# Neural-network predictions for possibly hypothetical materials

With ML-r2SCAN+rVV10, we obtain for ordered Si0.5Sn0.5Se2 (space group No. 4) an average LTC at 300 K excluding isotope scattering, from r2SCAN Boltzmann transport calculations of 1.23 W m-1 K-1.
Calculations on Li3IrH6 (space group No. 229) (temperature: 300) with ML-DFT (r2SCAN) yield an average LTC at 300 K excluding isotope scattering, from r2SCAN Boltzmann transport calculations of 2.94 W m-1 K-1.
With ML-r2SCAN+rVV10, we obtain for BeSiP2 (space group P-4m2) (at 300 K) a κ_lat without phonon-isotope scattering of 168 W m-1 K-1.
With ML-r2SCAN+rVV10, we obtain for olivine-type lithium zinc bromide (T = 300 K) a κ_lat without phonon-isotope scattering of 0.80 W m-1 K-1.